NaAgPbCl4 in Imma by ML-r²SCAN+rVV10 => band gap pressure coefficient -35 meV/GPa
ScYO₃ in C2 by ML-DFT-r2SCAN => band gap pressure coefficient 14 meV/GPa